Approximate values from a learned model (not first-principles results).

Task: estimate the ML model of a dielectric-dependent hybrid + SOC result for KNbO₃/AgTaO₃, strained to Ba₀.₅Sr₀.₅TiO₃ (001) (remark: this method failed a lab check).
Answer: conduction band offset Ec(AgTaO₃) − Ec(KNbO₃) 0.84 eV